CF3? ML-estimated enthalpy of formation is -1.76 eV/atom.

Pb3I6BrCl3? ML-estimated enthalpy of formation is -0.64 eV/atom.

MnCu [C2/m]? ML-estimated enthalpy of formation is 0.00 eV/atom.

CoGd? ML-estimated enthalpy of formation is -0.11 eV/atom.